Surrogate-model predictions for real and hypothetical materials (not first-principles results).

AcAsHLi (P4/nmm) | ML-r2SCAN | effective mass of a hole (m*h): 0.48 m₀
In0.75Ga0.25As/Zn0.75Mg0.25Se on GaSb(001) | ML-HSE06+SOC (remark: this method failed a lab check) | conduction band offset of Zn0.75Mg0.25Se with respect to In0.75Ga0.25As: 0.85 eV
Al3NiPd12 (P4/mmm) | ML-r2SCAN | E_f: -0.44 eV/atom
Na3PO4 (Pmn21) | ML-r2SCAN | CBM effective mass: 0.52 m₀
hexagonal Re(10-11) covered by tetragonal NbP(101) | ML-r2SCAN+rVV10 (remark: this method failed a lab check) | work of separation W_sep: 4.75 J/m²
HfO6Ti2 (Fddd) | ML-r2SCAN+rVV10 | effective mass of a hole (m*h): 2.16 m₀
AgBa2InO4 (P4/mmm) | ML-r2SCAN+rVV10 | bulk modulus B: 91 GPa
AuCaGaO4 (Pmmn) | ML-r2SCAN | εs: 10.0
AcAsCdSe (P21) | ML-r2SCAN and r2SCAN+rVV10 | ε∞: 9.2
Sc4In2O9 (P-3c1) | ML-r2SCANh | ε∞: 4.11
Mn2Zr3S8 (C2/m) | ML-r2SCAN | effective mass of a hole (m*h): 1.64 m₀
Cmc21 Al4CO4(110) on P63mc AlN(10-10) | ML-r2SCAN+rVV10 with HSE06 band edges | valence band offset of Al4CO4 with respect to AlN: 0.14 eV
Nb7B6C3 (Cmmm), (010) surface | ML-RPBE | RPBE ΔE_ads(*C): 2.11 eV
Pd(111) on Nb2O5(100) (B-type pentoxide structure) | ML-r2SCAN+rVV10 with HSE06 band edges | Schottky barrier to the conduction band: 0.64 eV
amorphous Te26Ga74 | ML-r2SCAN+rVV10 (remark: a learned potential made the glass) | formation energy: -0.04 eV/atom
Ge4LiNaSe8V2 (I4/mmm) | ML-HSE06 | estimated energy gap: 0.09 eV
Y3Mg2TiS8 (R-3m) | ML-r2SCAN | E_f: -2.01 eV/atom
Li2O(110)/Al(111) interface | ML-r2SCAN+rVV10 with HSE06 band edges | Schottky barrier to the conduction band: 2.56 eV
BeMg2Te4Zn (I-4) | ML-HSE06 | estimated energy gap: 2.97 eV
α-GeMg2O4, Ge antisite on the O site (GeO) | ML-r2SCAN with HSE06 band edges (remark: further charges may be stable) | (1+/0) donor level above the valence band: 3.41 eV
Sc2Si2O7 (C2/m), Zr on Sc's site | ML-r2SCAN with HSE06 band edges (remark: further charges may be stable) | (1+/0) donor level above the valence band: 5.37 eV
CaNa2O4Si (I-42m), Mg-for-Na substitution (MgNa) | ML-r2SCAN with HSE06 band edges (remark: further charges may be stable) | (1+/0) donor level above the valence band: 5.61 eV
ClF4Li (I4/mcm) | ML-r2SCAN | effective mass of a hole (m*h): 10.3 m₀
C2O17SeTa2Te2 (P-3c1) | ML-r2SCAN+rVV10 | CBM effective mass: 0.81 m₀